formula & theory & shortest film–substrate distance [Å] \\
\hline
Nb6C5(110) on a Cu2CdGeS4(010) substrate & ML-r2SCAN+rVV10 & 2.1 \\